Sc-Co-Pd compound Sc₃CoPd in Fmmm by ML-r²SCAN -> plasma frequency 2.41 eV
monolayer Sb2Te3 on Td-MoTe2 by ML-r²SCAN+rVV10 with HSE06 band edges (remark: this method failed a lab check) -> E_c − E_F at the interface 0.32 eV
CaZr4Al2C3 in P-1 by ML-r²SCAN -> predicted energy band gap 0.00 eV
Ca₄Hf₂Mg₉O₂₀Zn₃ in C2/m by ML-r²SCAN -> E_form -2.91 eV/atom
HfO₄Si in I4₁/amd, Nb-for-Hf substitution (Nb_Hf) by ML-PBE0 (remark: further charges may be stable) -> (−/0) defect level above the top of the valence band 5.86 eV
orthorhombic SrSnO₃ (001)/orthorhombic In₄Te₃ (010) heterointerface by ML-r²SCAN+rVV10 with HSE06 band edges -> valence band lineup (SrSnO₃ measured from In₄Te₃) -3.34 eV
Os (0001)/zircon-structured HfSiO₄ (101) by ML-r²SCAN+rVV10 with HSE06 band edges -> E_c − E_F at the interface 3.99 eV
Pb2CdTeO6 in C2/c, (110) surface by ML-r²SCAN -> surface formation energy 0.68 J m-2